Output of a DFT surrogate for real and hypothetical materials:

Calculations on triclinic SnMg4Ge in P1, #1 with ML-r2SCANh yield an electronic permittivity of 14.2.